Neural-network predictions

When CaLa$_4$Zn$_3$Au$_8$ in P4/mmm is calculated with ML-r2SCAN meta-GGA, the shear-wave speed c$_s$ is 1.22 km s⁻¹.
When TbReB$_4$ in Pbam is calculated with ML-r2SCAN meta-GGA, the shear-wave speed c$_s$ is 4.48 km s⁻¹.
When Pb2IBrF2 in P4/nmm is calculated with ML-r²SCAN+U, the shear-wave speed c$_s$ is 1.47 km s⁻¹.
We ran ML-r2SCAN meta-GGA on Ge7RuRhW7 in P213 and found that its shear-wave speed c$_s$ is 2.65 km s⁻¹.
When RuMn$_7$ in Fm$\bar{3}$m is calculated with ML-r2SCAN meta-GGA, the shear-wave speed c$_s$ is 3.05 km s⁻¹.
We ran ML-r2SCAN meta-GGA on Sc$_8$Fe$_3$Ir in Pbcn and found that its shear-wave speed c$_s$ is 2.41 km s⁻¹.
When Pt$_4$MgPd$_5$ in P4/mmm is calculated with ML-r2SCAN meta-GGA, the shear-wave speed c$_s$ is 2.10 km s⁻¹.
When BeZn4 in I4/m is calculated with ML-r2SCAN meta-GGA, the shear-wave speed c$_s$ is 1.91 km s⁻¹.
When RbDy2AgSe4 in Cmcm is calculated with ML-r²SCAN+rVV10, the shear-wave speed c$_s$ is 2.00 km s⁻¹.
When Ti4FeGa in P4/mmm is calculated with ML-r2SCAN meta-GGA, the shear-wave speed c$_s$ is 3.43 km s⁻¹.
When MgLa$_2$O$_4$ in Cm is calculated with ML-r2SCAN meta-GGA, the shear-wave speed c$_s$ is 3.16 km s⁻¹.
We ran ML-r2SCAN meta-GGA on Mn$_8$Pt in Fmm2 and found that its shear-wave speed c$_s$ is 2.54 km s⁻¹.
We ran ML-r²SCAN+rVV10 on Ca$_2$InGeP in P2$_1$/m and found that its shear-wave speed c$_s$ is 2.52 km s⁻¹.
When Zr$_3$RhAl$_3$Ge$_2$ in P$\bar{6}$2m is calculated with ML-r2SCAN meta-GGA, the shear-wave speed c$_s$ is 3.17 km s⁻¹.
When Bi$_4$CoAl$_3$O$_{12}$ in I$\bar{4}$c2 is calculated with ML-r²SCAN+U, the shear-wave speed c$_s$ is 3.04 km s⁻¹.
We ran ML-r2SCAN meta-GGA on Al3Ga7 in Im-3m and found that its shear-wave speed c$_s$ is 1.37 km s⁻¹.
When MnCo4Al in C2/m is calculated with ML-r2SCAN meta-GGA, the shear-wave speed c$_s$ is 3.57 km s⁻¹.
We ran ML-r2SCAN meta-GGA on CaMgCu$_2$Ga$_2$ in P6/m and found that its shear-wave speed c$_s$ is 2.75 km s⁻¹.
We ran ML-r2SCAN meta-GGA on Fe$_6$NiSe in Pm$\bar{3}$ and found that its shear-wave speed c$_s$ is 2.58 km s⁻¹.
We ran ML-r2SCAN meta-GGA on Y$_3$Ir$_2$In in P4/mmm and found that its shear-wave speed c$_s$ is 1.96 km s⁻¹.
We ran ML-r2SCAN meta-GGA on Be2GaN in P63/mmc and found that its shear-wave speed c$_s$ is 4.43 km s⁻¹.
When Ca$_{28}$BiAs$_{15}$O$_{10}$ in Pm$\bar{3}$n is calculated with ML-r²SCAN+rVV10, the shear-wave speed c$_s$ is 3.34 km s⁻¹.
We ran ML-r²SCAN+rVV10 on C$_2$H$_9$N$_4$O$_5$As in P$\bar{1}$ and found that its shear-wave speed c$_s$ is 2.02 km s⁻¹.
We ran ML-r2SCAN meta-GGA on Au$_2$Co$_3$RuP$_4$ in P$\bar{4}$m2 and found that its shear-wave speed c$_s$ is 2.56 km s⁻¹.